Estimates from a network trained on simulations for possibly hypothetical materials (not calculations).

Within ML-r2SCAN+rVV10, a film of orthorhombic Cu$_{2}$GeTe$_{3}$(010) on orthorhombic PdSe$_{2}$(001) is found to have an interface dipole of -0.24 eV. a film of orthorhombic SrGa$_{2}$Te$_{4}$(110) on rhombohedral MgAl$_{2}$Se$_{4}$(0001) was studied in ML-r2SCAN+rVV10, where its interface dipole equals 0.08 eV. Within ML-r2SCAN+rVV10, a film of cubic TiC(100) on tetragonal MgF$_{2}$(100) is found to have an interface dipole of -0.42 eV. Fm-3m CaSe(100) on P21/m ZrS3(001) was studied in ML-r2SCAN+rVV10, where its interface dipole equals -0.01 eV. Within ML-r2SCAN+rVV10, Pnma LaAsTe(001) on I41/a CaZnF4(001) is found to have an interface dipole of -0.01 eV. Within ML-r2SCAN+rVV10, a film of rhombohedral Sr$_{3}$P$_{2}$O$_{8}$(0001) on cubic GaAs(111)B is found to have an interface dipole of -2.94 eV. Within ML-r2SCAN+rVV10, Pnma PdSi(111) on Fm-3m GeTe(111) is found to have an interface dipole of 0.24 eV. Within ML-r2SCAN+rVV10, a film of hexagonal HfB$_{2}$(0001) on rhombohedral YOF(0001), lattice match 3 is found to have an interface dipole of 1.84 eV. Within ML-r2SCAN+rVV10, P63cm YInO3(10-10) on I-42d CuGaS2(101) is found to have an interface dipole of -1.45 eV. Within ML-r2SCAN+rVV10, I4/mmm WSi2(001) on F-43m BP(111)B is found to have an interface dipole of -0.73 eV. a film of orthorhombic RuGa$_{2}$(001) on monoclinic HfZrO$_{4}$(001) [ferroelectric hafnia (100)] was studied in ML-r2SCAN+rVV10, where its interface dipole equals 0.00 eV. Within ML-r2SCAN+rVV10, a film of chalcopyrite CuInTe$_{2}$(110) on rhombohedral RbSmSe$_{2}$(10$\bar{1}$4) is found to have an interface dipole of 1.10 eV.